Estimated by a model fitted to DFT

At the surrogate HSE06 level, Na on Si's site next to interstitial Si in alpha-quartz SiO2 (P3221) shows an E_b ((Na_Si–Si_i)[-1] from Na_Si[-3] + Si_i[+2], energy released on pairing) of 5.96 eV. According to estimated HSE06, a pair made of interstitial K and interstitial F in zinc-blende SiGe (ordered arrangement of the alloy atoms) has an E_b ((F_i–K_i)[0] from F_i[-1] + K_i[+1], energy released on pairing) of 0.6 eV.